Machine-learning estimates, not calculations

We ran ML-HSE06 on P on the O site next to interstitial O in monoclinic HfO2 and found that its binding energy of the pair in charge state +5 is 3.9 eV.
We ran surrogate HSE06 on the Fe_C-Ti_Si pair in 4H-SiC and found that its binding energy (attraction positive) for Fe_C(0) + Ti_Si(0) → Fe_C–Ti_Si(0) is 0.85 eV.